La2Zr2O7(110) (Fd-3m) on top of HfO2(101) (P42/nmc) by ML-r²SCAN+rVV10 (remark: this method failed a lab check) -> work of separation W_sep 1.4 J m-2
Mo2Re2H3 (space group Pbam) by ML-GGA-PBEsol -> electrical resistivity at 300 K 13 micro-ohm cm
hexagonal tantalum beryllium silicide (TaBeSi) (space group No. 194) by ML-r²SCAN -> ħω_p (r²SCAN) 5.8 eV
tetragonal Pr2Zn2GeO7 (space group No. 113) by ML-HSE -> high-frequency dielectric constant 3.5
MgIr2 deposited on diamond(111) by ML-r²SCAN -> interfacial energy 3.6 J m-2
orthorhombic Sr-Hf-Rh-Pd compound Sr3Hf3RhPd2 (space group No. 62), (001) face by ML-r²SCAN -> work function φ 2.4 eV
NbS2–ML phosphorene interface by ML-r²SCAN+rVV10 with HSE06 band edges (remark: this method failed a lab check) -> Schottky barrier height for electrons 1.3 eV
Ta5Ir3Rh2O25 (space group I-4m2) by ML-r²SCAN+rVV10 -> estimated band gap 0.0 eV
CuBe2GaTe4 (space group I-42m), Mg on Ga's site by an ML model of the study of a defect (r²SCAN, against HSE06's band edges) (remark: further charges may be stable) -> defect formation energy at mid-gap under the most favorable growth conditions 0.0 eV
Nb2Se3 deposited on 3C-SiC(100) by ML-r²SCAN with HSE06 band edges (remark: this method failed a lab check) -> Schottky barrier height for electrons 0.2 eV
junction between In0.25Ga0.75As0.6875Sb0.3125 and InAsP (87.5% P), strained to GaAs (001) by ML-HSE06 + spin-orbit coupling (remark: this method failed a lab check) -> valence-band offset (In0.25Ga0.75As0.6875Sb0.3125 minus InAs0.125P0.875) 0.8 eV
triclinic Zr-Ta-Nb-W compound ZrTaNbW3 (space group No. 1) by ML-r²SCAN -> shear modulus μ 75 GPa
Tb2O3 (space group R-3c) by ML-r²SCAN -> shear modulus μ 66 GPa
TaP(101) (I41md) on top of CoSi2(111) (Fm-3m) by ML-r²SCAN+rVV10 (remark: this method failed a lab check) -> work of separation W_sep 2.8 J m-2
rhombohedral Al-Co compound Al5Co3 (space group No. 166), (01-15) face by ML-r²SCAN -> surface formation energy 1.8 J m-2